Output of a DFT surrogate for real and hypothetical materials:

1. GaSe₂ in No. 4: ML-r2SCAN+rVV10 ΔE to next CB 0.41 eV